Surrogate-model predictions

Fdd2 Y3Ge5(010) on P21/m HfSe3(001) / ML-r2SCAN+rVV10 (remark: this method failed a lab check: work of separation) / work of separation 0.91 J/m²
chalcopyrite AgAlTe2(101) with a fcc Cu(111) overlayer / ML-r2SCAN+rVV10 (remark: this method failed a lab check: work of separation) / work of separation 1.29 J/m²
tetragonal LuVO4(110) with a cubic RuAl(100) overlayer / ML-r2SCAN+rVV10 (remark: this method failed a lab check: work of separation) / work of separation 1.7 J/m²
zircon-type TbVO4(110) with an ε-GaSe(0001) overlayer / ML-r2SCAN+rVV10 / work of separation 0.24 J/m²